Estimated by a model fitted to DFT

A nearest-neighbor Ta_{Ge}–Ni_{Ge} pair in quartz-type GeO2 was studied in surrogate HSE, where its pair binding energy for Fermi energy at the conduction band edge (positive = bound) equals 1.39 eV.
Within ML-estimated HSE, a nearest-neighbor V_{Zn}–Ag_{Zn} pair in zincite (ZnO) is found to have a pair binding energy for (Ag_{Zn}–V_{Zn})[1+] from Ag_{Zn}[0] + V_{Zn}[1+] (positive = bound) of 0.86 eV.
A nearest-neighbor O_{i}–As_{O} pair in ferroelectric orthorhombic HfO2 was studied in surrogate HSE, where its pair binding energy for (As_{O}–O_{i})[1+] from As_{O}[1+] + O_{i}[0] (positive = bound) equals 3.07 eV.
The vanadium interstitial paired with the F interstitial in theta-Al2O3 was studied in ML-estimated HSE, where its pair binding energy for (F_{i}–vanadium_{i})[0] from F_{i}[1-] + vanadium_{i}[1+] (positive = bound) equals 0.99 eV.
Within surrogate HSE, a nearest-neighbor Cl_{i}–Hf_{Ga} pair in wurtzite GaN is found to have a pair binding energy for (Hf_{Ga}–Cl_{i})[0] from Hf_{Ga}[1+] + Cl_{i}[1-] (positive = bound) of 0.99 eV.
Within estimated HSE, a nearest-neighbor Ta_{In}–Mg_{In} pair in cubic In2O3 is found to have a pair binding energy for (Mg_{In}–Ta_{In})[1+] from Mg_{In}[1-] + Ta_{In}[2+] (positive = bound) of 0.89 eV.
Within ML-HSE, a nearest-neighbor Li_{i}–B_{Si} pair in 4H-SiC is found to have a pair binding energy for (B_{Si}–Li_{i})[0] from B_{Si}[1-] + Li_{i}[1+] (positive = bound) of 1.28 eV.
Within ML-predicted HSE, a nearest-neighbor Mn_{Ca}–C_{F} pair in CaF2 (Fm-3m, No. 225) is found to have a pair binding energy for Fermi energy at mid-gap (positive = bound) of 2.09 eV.
Within estimated HSE, a nearest-neighbor Sb_{Al}–As_{Al} pair in wurtzite AlN (P6_3mc, No. 186) is found to have a pair binding energy for Fermi energy at mid-gap (positive = bound) of -0.28 eV.
A nearest-neighbor H_{i}–Lu_{Y} pair in cubic Y2O3 was studied in ML-predicted HSE, where its pair binding energy for (Lu_{Y}–H_{i})[1+] from Lu_{Y}[0] + H_{i}[1+] (positive = bound) equals 0.06 eV.
Within ML-HSE, a nearest-neighbor Li_{Zr}–B_{Zr} pair in HfZrO4 (Pc, No. 7) (an ordered alloy) is found to have a pair binding energy for (B_{Zr}–Li_{Zr})[0] from B_{Zr}[0] + Li_{Zr}[0] (positive = bound) of 1.47 eV.
Within ML-HSE, a nearest-neighbor Li_{i}–Ti_{Si} pair in diamond cubic Si (Fd-3m, No. 227) is found to have a pair binding energy for (Ti_{Si}–Li_{i})[1+] from Ti_{Si}[0] + Li_{i}[1+] (positive = bound) of 0.17 eV.
Mn on Ga's site next to Y on In's site in CuAu-I ordered InGaAs2 (P-4m2) (an ordered alloy) was studied in ML-HSE, where its pair binding energy for neutral defects (positive = bound) equals 0.05 eV.
Within surrogate HSE, a nearest-neighbor V_{Si}–I_{O} pair in low quartz (SiO2) is found to have a pair binding energy for (I_{O}–V_{Si})[1+] from I_{O}[1+] + V_{Si}[0] (positive = bound) of 7.45 eV.
Within ML-estimated HSE, a nearest-neighbor Zn_{W}–Mn_{W} pair in tungstenite (WS2) (P6_3/mmc, No. 194) is found to have a pair binding energy for (Mn_{W}–Zn_{W})[2-] from Mn_{W}[0] + Zn_{W}[2-] (positive = bound) of 0.69 eV.
Within estimated HSE, a nearest-neighbor Si_{B}–Lu_{B} pair in h-BN is found to have a pair binding energy for neutral defects (positive = bound) of 0.71 eV.